# Properties predicted by machine learning

crystal & space group & functional & interband ε2 (1.25 eV) \\
\hline
CeNi2P2 & I4/mmm & ML-DFT-r2SCAN & 30.4 \\